Output of a DFT surrogate for possibly hypothetical materials (not calculations)

[ML-HSE06 with spin–orbit coupling] InₓGa₁₋ₓAs (x = 0.5625)/AlAs₁₋ₓSbₓ (x = 0.375) (substrate: In₀.₃₇₅Al₀.₆₂₅As(001)) (remark: this method failed a lab check): valence band step from AlAs₀.₆₂₅Sb₀.₃₇₅ to In₀.₅₆₂₅Ga₀.₄₃₇₅As = 0.11 eV
[ML-r2SCAN] SrEuAuBi (Cmcm): incompressibility = 38.9 GPa
[ML-r2SCAN] amorphous SiO2/HfO2 with an oxide layer of 75% Nd and 25% Mo (remark: a learned potential made the glass; this method failed a lab check; the HfO2 is largely crystalline): ΔVT = -0.445 V
[ML-r2SCAN+rVV10] monolayer PtTe₂/As(0001): unrelaxed separation energy per unit area = 0.30 J/m^2